Learned estimates of DFT results for materials that may not exist.

With ML-r2SCAN, we obtain for melt-quenched amorphous Ni92Hf4Si4 (remark: a learned potential made the glass) a mass density of 9.35 g/cm^3.